Compound; Symmetry; System; Method; Remark; Result
monoclinic BaTmCuS3; P2_1/m; -; ML-r2SCAN meta-GGA; -; hole eff. mass 1.25 m_0
Fm-3m CeO2(110) on P63/mmc WS2(0001); -; -; ML-r2SCAN+rVV10 with HSE06 band edges; -; valence band offset ΔEv (positive if lower in WS2) -0.93 eV
Er2Pd5Cu5; C2/m; (311) surface; ML-r2SCAN meta-GGA; -; Ead of F using r²SCAN -2.06 eV
rhombohedral magnesium zirconate (MgZrO3); R-3; magnesium interstitial migration, ion charge: 2, path: the easiest; ML-HSE06 on a learned potential's paths; -; migration energy barrier 2.19 eV
amorphous Co80Fe10B10 (at.%); -; -; ML-r2SCAN meta-GGA; "a learned potential made the glass; the modulus is about 15% above a fully relaxed glass's"; elastic modulus (E) 160 GPa
tetragonal Zr2Rh2Au(2 0 1) surface; P4/mbm; -; ML-RPBE; -; work function Φ 3.89 eV
amorphous In75Zn18La7 oxide; -; -; ML-r2SCAN meta-GGA; a learned potential made the glass; static dielectric constant 16.3
monoclinic Sr2SiSe4; P2_1/m; -; ML-r2SCAN+rVV10; -; electron band mass 0.69 m_0
rhombohedral Ca4BeO6; R-3c; -; ML-r2SCAN+U; -; electron band mass 2.43 m_0
orthorhombic Sm5Hf6In2B4N19; Pnma; -; ML-r2SCAN meta-GGA; -; hole eff. mass 1.29 m_0
hexagonal Ti3W2AlB4(0001) surface; P6_3/mmc; -; ML-r2SCAN meta-GGA; -; work function Φ 4.38 eV
monolayer PdS2 contacted by Ti (0001); -; -; ML-r2SCAN+rVV10 with HSE06 band edges; this method failed a lab check; electron Schottky barrier 1.38 eV
hexagonal CsTa6Mn4S16; P6_3/m; Ta–S antisite pair, charge: 0; ML-r2SCAN+rVV10; -; formation energy of a close antisite pair 6.67 eV
β-(AlxGa1−x)2O3 (x = 0.375)/β-(InxGa1−x)2O3 (x = 0.125), (010) orientation, at the in-plane lattice constant of β-Al0.25In0.25Ga1.5O3; -; -; an ML model of a dielectric-dependent hybrid+SOC; this method failed a lab check; valence band offset ΔEv (positive if lower in β-In0.25Ga1.75O3) 0.07 eV
orthorhombic Cu2CdGeSe2S2; Fmm2; Ga_Ge center; ML-r2SCAN with HSE06 band edges; further charges may be stable; trap level Et − Ev (0/−1) 0.03 eV
rhombohedral ordered Nb0.75Ta0.25Fe2; R3m; -; ML-r2SCAN meta-GGA; -; intraband plasma frequency 2.89 eV